{"formula": "a-Zr26B16N58 (at.%)", "xc": "ML-r2SCAN", "remark": "a learned potential made the glass", "mass per unit volume [g/cm³]": 4.8}
{"formula": "amorphous Co52Si48 oxide", "xc": "ML-r2SCAN+rVV10", "remark": "a learned potential made the glass", "mass per unit volume [g/cm³]": 3.4}
{"formula": "a-HfO2–SrO–BaO (58 mol% HfO2, 35 mol% SrO, 7 mol% BaO)", "xc": "ML-r2SCAN+rVV10", "remark": "a learned potential made the glass", "mass per unit volume [g/cm³]": 7.2}
{"formula": "a-SiO2–ZrO2–HfO2 (70 mol% SiO2, 20 mol% ZrO2, 10 mol% HfO2)", "xc": "ML-r2SCAN+rVV10", "remark": "a learned potential made the glass", "mass per unit volume [g/cm³]": 3.4}
{"formula": "a-TiO2–La2O3 (78 mol% TiO2, 22 mol% La2O3)", "xc": "ML-r2SCAN+rVV10", "remark": "a learned potential made the glass", "mass per unit volume [g/cm³]": 4.9}
{"formula": "Si₀.₅₂Ba₀.₄₆Zr₀.₀₂O₀.₆₁₆N₀.₆₁₆ glass", "xc": "ML-r2SCAN+rVV10", "remark": "a learned potential made the glass", "mass per unit volume [g/cm³]": 4.4}
{"formula": "a-Al0.7Si0.23B0.07O0.82N0.53", "xc": "ML-r2SCAN+rVV10", "remark": "a learned potential made the glass", "mass per unit volume [g/cm³]": 3.0}
{"formula": "Hf46Sc36Co18 amorphous alloy (at.%)", "xc": "ML-r2SCAN", "remark": "a learned potential made the glass", "mass per unit volume [g/cm³]": 9.2}
{"formula": "amorphous As30Te44Se26", "xc": "ML-r2SCAN+rVV10", "remark": "a learned potential made the glass", "mass per unit volume [g/cm³]": 5.1}
{"formula": "a-ZnO–Bi2O3 (91.3 mol% ZnO, 8.7 mol% Bi2O3)", "xc": "ML-r2SCAN+rVV10", "remark": "a learned potential made the glass", "mass per unit volume [g/cm³]": 6.3}
{"formula": "amorphous Zn67As18Sn9In6 oxide", "xc": "ML-r2SCAN+rVV10", "remark": "a learned potential made the glass", "mass per unit volume [g/cm³]": 5.6}
{"formula": "a-SiO2–ZrO2 (71 mol% SiO2, 29 mol% ZrO2)", "xc": "ML-r2SCAN+rVV10", "remark": "a learned potential made the glass", "mass per unit volume [g/cm³]": 3.0}